# Machine-learning estimates for materials that may not exist (not first-principles results)

Q: What does ML-DFT-HSE06 give for Ca2Si9PbC10 (space group P1)?
A: The predicted electronic band gap is 1.42 eV.

Q: What does ML-DFT-HSE06 give for KTl2Rh3F12 (space group R-3m)?
A: The predicted electronic band gap is 3.14 eV.

Q: What does ML-DFT-HSE06 give for Mn2LaC2 (space group Fddd)?
A: The predicted electronic band gap is 0.00 eV.

Task: estimate the ML-DFT-HSE06 result for BiY3Te2 (space group P-3m1).
Answer: predicted electronic band gap 0.00 eV

Q: What does ML-DFT-HSE06 give for Sb7TiV8O32 (space group P1)?
A: The predicted electronic band gap is 1.40 eV.

Q: What does ML-PBE0 give for RbLaC2O6 (space group Pmn21)?
A: The predicted electronic band gap is 7.19 eV.

Q: What does ML-DFT-HSE06 give for AsSe (space group P-1)?
A: The predicted electronic band gap is 1.58 eV.

Q: What does ML-DFT-HSE06 give for LaTl2Br5 (space group Pnma)?
A: The predicted electronic band gap is 3.99 eV.

Q: What does ML-DFT-HSE06 give for ZnS2O6F2 (space group R-3)?
A: The predicted electronic band gap is 7.40 eV.

Q: What does ML-DFT-HSE06 give for Li5TiV6N10 (space group Cm)?
A: The predicted electronic band gap is 0.50 eV.

Q: What does ML-DFT-HSE06 give for Li9Sb3Pb6S14 (space group Pmn21)?
A: The predicted electronic band gap is 1.79 eV.

Q: What does ML-evGW0 give for RhIn3O6 (space group Ia-3)?
A: The predicted electronic band gap is 2.23 eV.

Q: What does an ML model of an optimally tuned hybrid give for Ga2SbAsSe2 (space group Pbam)?
A: The predicted electronic band gap is 1.80 eV.

Task: estimate the ML-DD-RSH-CAM with spin-orbit coupling result for La2WO7 (space group Pbca).
Answer: predicted electronic band gap 5.20 eV

Task: estimate the ML-DFT-HSE06 result for Be2CON2 (space group Fmm2).
Answer: predicted electronic band gap 3.87 eV

Q: What does ML-DFT-HSE06 give for HgCa4O5 (space group P2/c)?
A: The predicted electronic band gap is 2.86 eV.

Q: What does ML-DD-r2SCANH with spin-orbit coupling give for TaSnGaO6 (space group P42nm)?
A: The predicted electronic band gap is 4.90 eV.

Task: estimate the ML-DFT-HSE06 result for Sb4BO16P3 (space group Cm).
Answer: predicted electronic band gap 4.61 eV

Q: What does ML-DFT-HSE06 give for Nb4Hf8La4Ba2C3 (space group I-4m2)?
A: The predicted electronic band gap is 0.00 eV.

Task: estimate the ML-DFT-HSE06 result for NpRb4O5 (space group I4).
Answer: predicted electronic band gap 3.93 eV

Q: What does ML-DFT-HSE06 give for Hf2Ag5F13 (space group C2/c)?
A: The predicted electronic band gap is 3.74 eV.

Task: estimate the ML-DFT-HSE06 result for Ni3Ca6Li4Se7S4 (space group Cm).
Answer: predicted electronic band gap 1.66 eV

Q: What does ML-DFT-HSE06 give for SrAl2Si4O12 (space group P4/mcc)?
A: The predicted electronic band gap is 6.73 eV.

Q: What does ML-DFT-HSE06 give for Zn2CuYTe4 (space group Pbcn)?
A: The predicted electronic band gap is 1.48 eV.

Task: estimate the ML-DFT-HSE06 result for C17H16N2O5 (space group Cc).
Answer: predicted electronic band gap 3.26 eV

Task: estimate the ML-DFT-HSE06 result for K2CuGeBr5 (space group Cmc21).
Answer: predicted electronic band gap 2.61 eV

Task: estimate the ML-DFT-HSE06 result for Mg2Mn4Bi3S6 (space group R-3m).
Answer: predicted electronic band gap 0.00 eV

Q: What does ML-DD-RSH-CAM with spin-orbit coupling give for ZrCu2Te2Se (space group C2/m)?
A: The predicted electronic band gap is 0.68 eV.

Task: estimate the ML-HSE06+D3 result for GeTe2 (space group I41/acd).
Answer: predicted electronic band gap 0.84 eV

Q: What does ML-DFT-HSE06 give for AlMgAu3BaO8 (space group Pmc21)?
A: The predicted electronic band gap is 3.12 eV.

Task: estimate the ML-DFT-HSE06 result for Ru6Sc5As (space group P4/m).
Answer: predicted electronic band gap 0.00 eV

Q: What does ML-DFT-HSE06 give for ScCuOSe (space group P4/nmm)?
A: The predicted electronic band gap is 2.19 eV.